{"compound": "amorphous TeTaMgOxNy (Te:Ta:Mg = 56:35:9, O:N = 70:30)", "method": "ML-r2SCAN", "remark": "a learned potential made the glass", "dielectric constant κ (static)": 21.9}
{"compound": "amorphous P0.89Y0.11O2.39", "method": "ML-r2SCAN", "remark": "a learned potential made the glass", "dielectric constant κ (static)": 5.59}
{"compound": "amorphous Se33Te41Zn26", "method": "ML-r2SCAN", "remark": "a learned potential made the glass", "dielectric constant κ (static)": 20.4}
{"compound": "amorphous Sr27Ga14Sb16Te43", "method": "ML-r2SCAN", "remark": "a learned potential made the glass", "dielectric constant κ (static)": 21.6}
{"compound": "amorphous In49As34Si17 oxide", "method": "ML-r2SCAN", "remark": "a learned potential made the glass", "dielectric constant κ (static)": 11.0}
{"compound": "amorphous Ga22Ge19S15Se44", "method": "ML-r2SCAN", "remark": "a learned potential made the glass", "dielectric constant κ (static)": 12.6}
{"compound": "amorphous Zn58Sn25Ga17 oxide", "method": "ML-r2SCAN", "remark": "a learned potential made the glass", "dielectric constant κ (static)": 13.7}
{"compound": "amorphous Si–H (53 at.% Si and 47 at.% H, ρ = 1.896 g/cm³)", "method": "ML-r2SCAN", "remark": "a learned potential made the glass", "dielectric constant κ (static)": 9.6}
{"compound": "amorphous Si33Te56Zn11", "method": "ML-r2SCAN", "remark": "a learned potential made the glass", "dielectric constant κ (static)": 11.5}
{"compound": "amorphous Si95B5 oxynitride with 68% N", "method": "ML-r2SCAN", "remark": "a learned potential made the glass", "dielectric constant κ (static)": 6.99}
{"compound": "amorphous Hf68Ga20Sr12 oxide", "method": "ML-r2SCAN", "remark": "a learned potential made the glass", "dielectric constant κ (static)": 16.5}
{"compound": "amorphous Ga21Se9Te70", "method": "ML-r2SCAN", "remark": "a learned potential made the glass", "dielectric constant κ (static)": 26.2}
{"compound": "amorphous Ta0.46Y0.31Zr0.23O2.075", "method": "ML-r2SCAN", "remark": "a learned potential made the glass", "dielectric constant κ (static)": 20.4}
{"compound": "amorphous H45Si33N13O9 at 2.040 g/cm³", "method": "ML-r2SCAN", "remark": "a learned potential made the glass", "dielectric constant κ (static)": 5.88}
{"compound": "amorphous Si0.37Ge0.33B0.3O1.85", "method": "ML-r2SCAN", "remark": "a learned potential made the glass", "dielectric constant κ (static)": 4.29}
{"compound": "amorphous Ti75Nb13La12 oxide", "method": "ML-r2SCAN", "remark": "a learned potential made the glass", "dielectric constant κ (static)": 30.6}
{"compound": "amorphous As10S79Te11", "method": "ML-r2SCAN", "remark": "a learned potential made the glass", "dielectric constant κ (static)": 7.9}
{"compound": "amorphous Ti49Ta38Al10Hf3 oxide", "method": "ML-r2SCAN", "remark": "a learned potential made the glass", "dielectric constant κ (static)": 21.5}
{"compound": "amorphous In43Sn35Fe22 oxide", "method": "ML-r2SCAN", "remark": "a learned potential made the glass", "dielectric constant κ (static)": 15.5}
{"compound": "amorphous In62W24Zn14 oxide", "method": "ML-r2SCAN", "remark": "a learned potential made the glass", "dielectric constant κ (static)": 16.3}
{"compound": "amorphous Ge58Sb42", "method": "ML-r2SCAN", "remark": "a learned potential made the glass", "dielectric constant κ (static)": 29.5}
{"compound": "amorphous Ti0.86Ta0.09Te0.05O2.045", "method": "ML-r2SCAN", "remark": "a learned potential made the glass", "dielectric constant κ (static)": 30.0}
{"compound": "amorphous In72Bi21Sn7 oxide", "method": "ML-r2SCAN", "remark": "a learned potential made the glass", "dielectric constant κ (static)": 18.8}
{"compound": "amorphous SiAlOxNy (Si:Al = 77:23, O:N = 81:19)", "method": "ML-r2SCAN", "remark": "a learned potential made the glass", "dielectric constant κ (static)": 5.41}